{"compound": "Al₃Cu₆NiSn₈V₁₈", "space_group": "R3, No. 146", "method": "ML-DFT-r2SCAN", "remark": "without LO-TO splitting", "top optical phonon [cm⁻¹]": 320}
{"compound": "GeO₆Ru₂", "space_group": "P3̄1m, No. 162", "method": "ML-r²SCAN, quasi-harmonic to first order", "mean linear thermal expansion at 300 K by r2SCAN [10⁻⁶/K]": 6.0}
{"compound": "Si5N4O4", "space_group": "Amm2", "system": "(100) surface", "method": "ML-DFT-r2SCAN", "ionization potential [eV]": 7.40}
{"compound": "LaGe on F-terminated diamond(110)", "method": "ML-r²SCAN with HSE06 band edges", "remark": "this method failed a lab check", "electron barrier [eV]": 0.68}
{"compound": "Hg2TeS", "space_group": "I-42d", "system": "Te and S on each other's sites, charge: 0", "method": "ML-DFT-r2SCAN", "energy to exchange two nearby atoms [eV]": 0.24}
{"compound": "SnGe2Se3S3", "space_group": "R3", "method": "ML-r²SCAN and r²SCAN+rVV10", "electronic permittivity": 6.38}
{"compound": "FNa₃O₁₂Zn₅", "space_group": "P6₃, No. 173", "method": "ML-r²SCAN+U", "mean electron mass [electron masses]": 1.84}
{"compound": "ML WS₂ channel with an amorphous TiO₂ dielectric", "method": "ML-r²SCAN with hybrid band edges", "remark": "a learned potential made the glass; this method failed a lab check", "electron barrier [eV]": -0.03}